amorphous Mo71B22Al7 oxide by ML-r2SCAN+rVV10 (remark: a learned potential made the glass) => formation energy -2.33 eV/atom
amorphous In48Zn22Ga15Al15 oxide by ML-r2SCAN+rVV10 (remark: a learned potential made the glass) => formation energy -1.99 eV/atom
amorphous iron-indium-tellurium-selenium (19 at.% Fe, 8 at.% In, 7 at.% Te and 66 at.% Se) by ML-r2SCAN+rVV10 (remark: a learned potential made the glass) => formation energy -0.25 eV/atom
amorphous C94Co3Si3 at 3.424 g/cm³ by ML-r2SCAN+rVV10 (remark: a learned potential made the glass) => formation energy 0.57 eV/atom
amorphous Nb58W42 oxide by ML-r2SCAN+rVV10 (remark: a learned potential made the glass) => formation energy -2.51 eV/atom
amorphous Hf63Ba22Al15 oxide by ML-r2SCAN+rVV10 (remark: a learned potential made the glass) => formation energy -3.59 eV/atom
amorphous Ta72P28 oxide by ML-r2SCAN+rVV10 (remark: a learned potential made the glass) => formation energy -2.84 eV/atom
amorphous Ga14.9Sn14.1Al4.1La4.1O62.8 by ML-r2SCAN+rVV10 (remark: a learned potential made the glass) => formation energy -2.21 eV/atom